Estimated by a model fitted to DFT

ML-estimated HSE06 hybrid DFT run on diamond cubic silicon in #227, pair made of a vanadium interstitial defect and a Li interstitial defect finished: binding energy (EF at midgap, positive if bound) = -0.01 eV
ML-estimated HSE06 run on 2H-WSe2, substitutional Ta on the W site and one Mg atom in place of a host W atom on neighbouring sites (remark: shallow levels aren't counted) finished: location of ε(-3/-4) above the valence band edge = 1.45 eV
ML-predicted HSE06 run on zinc-blende CdTe, Ti at a site normally held by Cd paired with a single F interstitial at nearest-neighbour distance finished: neutral binding energy = 1.15 eV
ML-r2SCAN run on rock-salt TiN, Ta_N + V_N complex finished: migration enthalpy = 3.8 eV
ML-estimated HSE06 run on InGaZnO4 in P2/m, Be_Zn-V_Zn pair, an ordered alloy finished: charge-conserving binding energy for Be_Zn(0) + v_Zn(-1) → Be_Zn–v_Zn(-1) = 0.4 eV
ML-estimated HSE06 run on zinc-blende InP in F-43m, complex of one Zr atom in place of a host In atom and the Se_P substitutional defect at nearest-neighbour separation finished: stabilization energy of the pair in Se_P(+1) + Zr_In(+1) → Se_P–Zr_In(+2) = -0.43 eV
ML-HSE06 run on θ-Al2O3, complex of Mo at an Al site and Y on the Al site finished: stabilization energy of the pair in Mo_Al(+2) + Y_Al(0) → Mo_Al–Y_Al(+2) = 0.1 eV
surrogate HSE06 run on 4H-SiC, Co_C substitutional defect and one F atom in place of a host C atom side by side (remark: shallow levels aren't counted) finished: (+2/+1) level measured from the valence band maximum = 1.36 eV
ML-HSE06 run on orthorhombic Si2N2O, I_N-Te_N complex finished: binding energy (positive if they attract) (between neutral defects) = 0.42 eV
ML-predicted HSE06 run on Ge-I, Ti on the Ge sublattice in the first coordination shell of an interstitial O atom finished: binding energy (Fermi level at mid-gap) = 0.57 eV
surrogate HSE06 run on polar orthorhombic HfO2, F_O-Mn_i pair (remark: shallow levels aren't counted) finished: thermodynamic +5/+4 level above the valence band = 1.34 eV
surrogate r2SCAN run on Sc2O3 in Ia-3, interstitial tantalum diffusion, bixbyite, charge +3 finished: long-range migration barrier = 2.25 eV
estimated HSE06 run on anatase TiO2, Sc on Ti's site next to interstitial Li finished: binding energy of the complex formed via Sc_Ti(-1) + Li_i(+1) → Sc_Ti–Li_i(0) = 0.09 eV
surrogate HSE06 run on Hf0.5Zr0.5O2 in hafnia's polar orthorhombic form, with Hf and Zr in alternate (001) planes, Sb on Zr's site next to interstitial Mn finished: binding energy (positive if they attract) (Sb_Zr(+1) + Mn_i(0) → Sb_Zr–Mn_i(+1)) = 0.34 eV
estimated HSE06 run on In0.5Ga0.5As, with In and Ga in alternate (001) planes (the real alloy is mostly random), substitutional hafnium on the gallium sublattice paired with an extra, interstitial manganese atom finished: binding energy (positive if they attract) (Fermi level at the conduction band's bottom) = 0.21 eV
ML-predicted HSE06 run on bixbyite In2O3 in Ia-3, Be occupying one In site in the first coordination shell of Cu at a site normally held by In finished: binding energy of the complex formed via Be_In(+1) + Cu_In(+1) → Be_In–Cu_In(+2) = 0.58 eV